According to ML-DFT-r2SCAN, N<sub>2</sub>H<sub>7</sub>Zn<sub>4</sub>Ca<sub>3</sub>O<sub>12</sub> in P-1 has a minimum phonon thermal conductivity of 1.2 W/mK. According to ML-DFT-r2SCAN, AuPt<sub>2</sub>LaSi in P4/nmm (remark: probably metallic, and in good metals electrons carry most of the heat) has a minimum phonon thermal conductivity of 0.51 W/mK. According to ML-DFT-r2SCAN, Ra5ZrNb2Ga2O15 in P-1 has a minimum phonon thermal conductivity of 1.1 W/mK. At the ML-DFT-r2SCAN level, Na7NbO6 in R3 shows a minimum phonon thermal conductivity of 1.3 W/mK. At the ML-DFT-r2SCAN level, Sn<sub>3</sub>V<sub>4</sub>Ta in I4/mmm (remark: probably metallic, and in good metals electrons carry most of the heat) shows a minimum phonon thermal conductivity of 0.9 W/mK. According to ML-DFT-r2SCAN, AuTi<sub>3</sub> in Immm (remark: probably metallic, and in good metals electrons carry most of the heat) has a minimum phonon thermal conductivity of 0.9 W/mK. At the ML-DFT-r2SCAN level, Ni<sub>2</sub>ZrAl in Fmmm (remark: probably metallic, and in good metals electrons carry most of the heat) shows a minimum phonon thermal conductivity of 1.1 W/mK. According to ML-DFT-r2SCAN, In<sub>3</sub>Lu in Pm-3m (remark: probably metallic, and in good metals electrons carry most of the heat) has a minimum phonon thermal conductivity of 0.45 W/mK.